Estimates only: a machine-learned model predicted what each named method would give, and no value below is a calculation or measurement. Some random noise has been added.

Estimated DFT-HSE06 puts the E$_{bind}$ for neutral pair from neutral constituents (positive if bound) for the ($\mathrm{Fe_{Sc}}$ + $\mathrm{As_{Sc}}$) complex in cubic Sc$_2$O$_3$ (Ia$\bar{3}$) at 0.8 eV.
For a system consisting of the vacancy-centred SbSn2V cluster in diamond-cubic germanium, the estimated DFT-HSE06 full dissociation energy (cost of separating the cluster into a vacancy and individual dopants, all neutral) is 3.09 eV.
Q: What is the estimated DFT-r2SCAN minimum segregation energy (interface minus semiconductor interior, at the most favourable site) for a single S interstitial at the Hf₄CuSi₄/Si(110) interface (remark: an idealized interface)? A: about -3.21 eV.
In the estimated r2SCAN+rVV10 description of the Bi(0001)/B-terminated ZrB₂(0001) interface with O at 13.3 atoms per nm² (remark: this method has passed no lab check, and failed one on pairs that react), the work of adhesion (energy per area to part the interface into relaxed surfaces, leaving the impurity where the energy is lower) is 0.61 J m⁻².
Entry for the Ti(0001)-on-WC-terminated W₂C(110) interface carrying Mg at a coverage of 0.18 ML (remark: this method has passed no lab check, and failed one on pairs that react): estimated r2SCAN+rVV10 film-substrate work of separation (including relaxation, with the impurity remaining on the surface where it is more stable) = 4.8 J m⁻².
In estimated DFT-HSE06, the binding energy Eb (neutral pair from neutral constituents, positive if bound) associated with bromine replacing oxygen adjacent to ruthenium replacing silicon (Br_O–Ru_Si) in zircon-type HfSiO4 is about 6.2 eV.
The estimated DFT-HSE06 prediction for the pair binding energy (neutral pair from neutral constituents, energy released on pairing) of the Na$_{\mathrm{i}}$-Na$_{\mathrm{In}}$ complex in ZB InP is about 2.1 eV.
Turning to a defect pair of an interstitial Ru atom and As at the Si position (Ru_{i}–As_{Si}) in zinc blende SiGe (an ordered alloy), the estimated DFT-HSE06 E_bind (energy cost of separating the pair) for neutral defects amounts to 0.0 eV.
For a substitutional scandium impurity at the gallium site next to a vacant arsenic site in CuAu-I ordered In<sub>0.5</sub>Ga<sub>0.5</sub>As (P-4m2, modeled as an ordered alloy), estimated DFT-HSE06 gives the binding energy (positive if they attract) (between neutral defects) as 0.5 eV.
For a layer of Al(111) on a substrate of MgF₂(110) with 2.5 atoms of Cl per square nanometre sandwiched between them (remark: not checked against measurements), estimated DFT-r2SCAN gives the interfacial work of separation (both surfaces relaxed, impurity retained by the one that binds it more strongly) as about 0.22 J m⁻².
The estimated DFT-HSE06 number for the attachment energy (one extra neutral interstitial joining a neutral cluster, positive if bound) of the defect in Ge made by adding interstitial Zn to the vacancy-centred C4V cluster is 4.53 eV.
Going by estimated DFT-r2SCAN, the relaxed work of separation for an interface holding Cl at 3/4 monolayer coverage between La(001) and Nb₂C(011̄1) (remark: not checked against measurements) should be 1.3 J m⁻².
Within estimated DFT-HSE06, the E_bind (neutral pair from neutral constituents, energy cost of separating the pair) for the boron–strontium complex (B_i–Sr_Ge) in zinc-blende Si0.5Ge0.5 (alloy in an ordered configuration) comes to 3.6 eV.
In the estimated DFT-HSE06 description of the cadmium–copper complex (Cd_Si–Cu_i) in diamond cubic Si, the binding energy of the complex for neutral defects (energy cost of separating the pair) is 1.7 eV.
For Ca on Ti's site next to Zn on Ti's site in rutile TiO2 (P42/mnm), estimated DFT-HSE06 gives the binding energy Eb (neutral pair from neutral constituents, energy cost of separating the pair) as about -0.7 eV.
Question: For Se on a host lattice site at the boundary between Si(100) and a film of amorphous La₀.₈Si₀.₂O₁.₆ (remark: an idealized interface; a learned potential made the glass), what is the interfacial segregation energy (energy at the preferred interface site, taking the semiconductor interior as zero) in estimated DFT-r2SCAN? Answer: -0.3 eV.
Q: What is the estimated r2SCAN+rVV10 work of separation for ZrSiO₄(101) coated with Au(001), with S at a coverage of 0.91 ML at the boundary (remark: this method failed a lab check: a work of adhesion's change between two substrates)? A: about 0.7 J m⁻².
